# Machine-learning estimates

monolayer SnSe2 in contact with Td-MoTe2 / ML-r2SCAN+rVV10 with HSE06 band edges (remark: this method failed a lab check) / electron barrier 0.21 eV
monolayer GaSe in contact with Pd(111) / ML-r2SCAN+rVV10 with HSE06 band edges (remark: this method failed a lab check) / electron barrier 1.23 eV
monolayer GaS in contact with Rh(100) / ML-r2SCAN+rVV10 with HSE06 band edges (remark: this method failed a lab check) / electron barrier 1.05 eV
monolayer GeSe in contact with Bi(0001) / ML-r2SCAN+rVV10 with HSE06 band edges (remark: this method failed a lab check) / electron barrier 0.96 eV
monolayer Sb2Te3 in contact with Ni(100) / ML-r2SCAN+rVV10 with HSE06 band edges (remark: this method failed a lab check) / electron barrier -0.18 eV
monolayer GaTe in contact with Sb(0001) / ML-r2SCAN+rVV10 with HSE06 band edges (remark: this method failed a lab check) / electron barrier 0.53 eV
monolayer MoSi2N4 in contact with Al(100) / ML-r2SCAN+rVV10 with HSE06 band edges (remark: this method failed a lab check) / electron barrier 0.65 eV
monolayer ZrNCl on Ga(010) / ML-r2SCAN+rVV10 with HSE06 band edges (remark: this method failed a lab check) / electron barrier 0.23 eV
monolayer Bi2Se3 in contact with NbC(100) / ML-r2SCAN+rVV10 with HSE06 band edges (remark: this method failed a lab check) / electron barrier -0.89 eV
monolayer α-In2Se3 (octahedral In down) in contact with Ag(110) / ML-r2SCAN+rVV10 with HSE06 band edges (remark: this method failed a lab check) / electron barrier -0.57 eV
monolayer PdSe2 on VS2 / ML-r2SCAN+rVV10 with HSE06 band edges (remark: this method failed a lab check) / electron barrier 1.64 eV
monolayer h-BN in contact with RuAl(110) / ML-r2SCAN+rVV10 with HSE06 band edges (remark: this method failed a lab check) / electron barrier 3.05 eV
monolayer WSe2 in contact with TiSe2 / ML-r2SCAN+rVV10 with HSE06 band edges (remark: this method failed a lab check) / electron barrier 1.80 eV
monolayer MoSSe (Se side down) in contact with MoSi2(110) / ML-r2SCAN+rVV10 with HSE06 band edges (remark: this method failed a lab check) / electron barrier 0.65 eV
monolayer Bi2Se3 in contact with TaN(100) / ML-r2SCAN+rVV10 with HSE06 band edges (remark: this method failed a lab check) / electron barrier -0.76 eV
monolayer PdS2 on Ir(111) / ML-r2SCAN+rVV10 with HSE06 band edges (remark: this method failed a lab check) / electron barrier 0.75 eV
monolayer SnS in contact with TiC(100) / ML-r2SCAN+rVV10 with HSE06 band edges (remark: this method failed a lab check) / electron barrier 1.35 eV
monolayer MoSe2 in contact with NbS2 / ML-r2SCAN+rVV10 with HSE06 band edges (remark: this method failed a lab check) / electron barrier 1.76 eV
monolayer BiOBr in contact with PtTe2 / ML-r2SCAN+rVV10 with HSE06 band edges (remark: this method failed a lab check) / electron barrier -0.28 eV
monolayer ZrS2 in contact with In(101) / ML-r2SCAN+rVV10 with HSE06 band edges (remark: this method failed a lab check) / electron barrier 0.28 eV
monolayer GaSe on V(110) / ML-r2SCAN+rVV10 with HSE06 band edges (remark: this method failed a lab check) / electron barrier 1.46 eV
monolayer PbI2 in contact with NbN(100) / ML-r2SCAN+rVV10 with HSE06 band edges (remark: this method failed a lab check) / electron barrier 0.09 eV
monolayer PbI2 in contact with HfSiS / ML-r2SCAN+rVV10 with HSE06 band edges (remark: this method failed a lab check) / electron barrier 0.48 eV
monolayer α-In2Se3 (octahedral In down) in contact with Ti3C2Cl2 / ML-r2SCAN+rVV10 with HSE06 band edges (remark: this method failed a lab check) / electron barrier -0.19 eV